Machine-learning estimates, not calculations

Q: What does ML-estimated r2SCAN+rVV10 give for the Pm$\bar{3}$m SmRh(100)/I4/mcm V$_{5}$Si$_{3}$(100) interface?
A: The work of separation is 4.99 J/m².

Q: What does ML-estimated r2SCAN+rVV10 give for the P6$_{3}$/mmc Ti$_{2}$AlN(0001)/Pnnm CuSe$_{2}$(010) interface?
A: The work of separation is 3.73 J/m².